Crystal; Symmetry; System; Theory; Remark; Result
ZnAl10O16; R3m, #160; Li_Zn; ML-r²SCAN with HSE06 band edges; further charges may be stable; transition level above valence band (0/-1) 1.33 eV
PbAg2MnTi2O8; P-1; -; ML-r²SCAN and HSE06; -; static permittivity 23.7
monoclinic BiSe2 (100)/cubic Mg3P2 (100) junction; -; -; ML-r²SCAN+rVV10; this method failed a lab check; work of separation 1.16 J/m²
YAu6In; Pmm2, #25; -; ML-r2SCAN; -; bulk modulus 120 GPa